Neural-network predictions:

orthorhombic CdO24P6Po4 [Imm2] by ML-r2SCAN (remark: without LO-TO splitting) => top zone-centre optical mode 1208 cm^-1
tetragonal As5Cu12Mg9PdSc7 [P4/mmm] by ML-r2SCAN => shear modulus of elasticity 47.8 GPa
LaSc0.5In0.5O3/Ba0.5Pb0.5ZrO3 on PbSnO3(001) by an ML model of a dielectric-dependent hybrid + spin-orbit coupling (remark: this method failed a lab check) => valence band offset of the first layer with respect to the second layer -0.58 eV
BeAl6Zn2Te4Se8 [R-3m] by ML-r2SCAN+rVV10 => predicted Eg 1.93 eV
SrSnO3/SrZr0.75Hf0.25O3 interface on a (001) Sr0.5Pb0.5HfO3 substrate by an ML model of a dielectric-dependent hybrid + spin-orbit coupling (remark: this method failed a lab check) => valence band offset of the first layer with respect to the second layer -0.10 eV
orthorhombic CaN14P8 [Cmcm] by ML-r2SCAN => electron effective mass 1.04 m_e
rhombohedral N8ScZr7 [R-3m] by ML-r2SCAN => shear modulus of elasticity 164 GPa
orthorhombic B3BeThTi [Pbam] by ML-r2SCAN => bulk modulus 171 GPa